Rough figures, taken from calculations and perturbed at random

approximate HSE06 run on bixbyite Sc2O3, single Sc vacancy in the first coordination shell of Si at a site normally held by Sc finished: neutral complex dissociation energy = 4.1 eV
approximate HSE06 run on orthorhombic Si2N2O, C on the N sublattice directly beside C substituting for N finished: transition level below conduction band (-1/-2) = 2.66 eV
approximate HSE06 run on 4H-SiC, Mg on the Si site next to substitutional Sc on the Si sublattice finished: ε(+1/0) above the valence band maximum = -0.08 eV
approximate HSE06 run on alpha-quartz SiO2 (space group P3221), C_O-C_O pair finished: pair binding energy at total charge 0 = 4.55 eV